These calculated values have been blurred a little, so none is exact.

Modelling the InGaSb₂(100) (P4̄m2) [zincblende (110)]/Rb₂O(100) (Fm3̄m) heterojunction with approximate r2SCAN+rVV10 with HSE06 band edges, one finds that the conduction offset (film less substrate) is about -2.14 eV.
At the approximate r²SCAN level, the transition level above valence band (+1/0) for the Be-S pair (Be_C–S_C) in cubic diamond (carbon) (remark: at or just beyond a band edge in HSE06) is about -0.14 eV.
For diffusion of the La_Al-v_Al complex in θ-alumina (triply negative) (remark: The r2SCAN search in the smaller supercell gave a path whose top lies 0.3 eV above this path's highest saddle in that same cell), approximate r²SCAN gives the upper bound on the migration barrier (in all three dimensions) as about 3.68 eV.
Approximate r²SCAN puts the energy relative to the main interface site (in place of In, in the second atomic layer of In0.25Ga0.75N) for Cd in place of Ga or In at the interface of In0.25Ga0.75N on GaN(0001) (2.85×10¹⁴ per cm²) (remark: a nearly equal site gives another shift) at 0.00 eV.
Question: For the Mg-vacancy pair (Mg_Ga–v_Ga) in monoclinic gallium oxide (remark: Mg_Ga–v_Ga(+2) can rearrange into a lower defect; the host may rearrange around Mg_Ga–v_Ga(+2); Mg_Ga–v_Ga can rearrange into a lower defect; v_Ga(+1) can rearrange into a lower defect; the host may rearrange around v_Ga(+1); v_Ga can rearrange into a lower defect), what is the binding energy (positive if they attract) (Mg_Ga(+1) + v_Ga(+1) → Mg_Ga–v_Ga(+2)) in approximate HSE06? Answer: about 0.9 eV.
Note on the In-Y pair (In_Sn–Y_Sn) in α-tin monoxide (P4/nmm, tetragonal): binding energy (positive if they attract) (between neutral defects) with approximate HSE06 is 1.27 eV.
Next is the W-H pair (W_Hf–Hᵢ) in HZO (HfZrO₄) (Pc, monoclinic, ordered alloy phase) (remark: some electrons of W_Hf–H_i(-3) may be the host's own), where approximate r²SCAN puts the binding energy (positive if they attract) (W_Hf(-2) + H_i(-1) → W_Hf–H_i(-3)) at about 0.8 eV.
As for the Al₀.₂₅Ga₀.₇₅As/GaAs(001) heterojunction with an interfacial Cu interstitial (impurity sheet density 1.56×10¹⁴ cm⁻²), the segregation energy (from the interior of GaAs) with approximate r²SCAN comes out at about -0.17 eV.
The approximate r2SCAN+rVV10 prediction for the unrelaxed work of separation of 1L GaS in contact with Mo(110) is 1.70 J/m².
Applied to the vacancy-H pair (v_Sn–Hᵢ) in rutile tin dioxide (P4₂/mnm, tetragonal) (remark: the host may rearrange around v_Sn–H_i(0); v_Sn–H_i can rearrange into a lower defect; v_Sn(0) can rearrange into a lower defect; the host may rearrange around v_Sn(0); v_Sn can rearrange into a lower defect), approximate HSE06 gives the binding energy (positive if they attract) (between neutral defects) as about 3.50 eV.
Here the top of the highest hop in which the guest moves for diffusion of the Mn_Al-v_Al complex in fcc aluminum is given by approximate r²SCAN as about 0.6 eV.
For the segregation energy per defect for a (112̄1) grain boundary in Ru with interstitial O at site 3, the approximate r²SCAN value is -1.03 eV.
The shift of the electron barrier that approximate HSE06 + spin-orbit coupling assigns to the amorphous Ti₀.₆₂(Si,Ge)0.38 contact to Si₀.₅Ge₀.₅ with Ge replaced by As at film site 2 (neighbouring atoms 4 Ti, 1 Ge and 1 Si, sample 2) is about 0.0 eV.
The unrelaxed work of separation that approximate r2SCAN+rVV10 assigns to 1L phosphorene in contact with Fe(110) (remark: the sheet didn't stay whole) is 4.38 J/m².
Result for F on O's site next to a vacancy of O in HfSiO4 (I41/amd), approximate HSE06 level, binding energy (positive if they attract) (between neutral defects): about 1.05 eV.
